Estimates, from a fitted model

# ML-estimated modulus of compression [GPa]
K0.92Cs0.08F, 30.8
LiN, 47.1
BaZnTeO, 48.6
Au2CaF8, 19.5
ZrCl0.08F3.92, 78
Mg3Ru2Ge3O12, 142
Ca3Cs7Ge2F21, 31.8
AlNiP, 135
Ti4Ni3CaO12, 206
DyTa3C4, 271
GaAl2, 73
SrFe4Hg12 (Im-3), 66
MoNiZr, 180
B0.67C0.35N0.65, 350
BaSe2F10, 20.0
IrHf2S, 185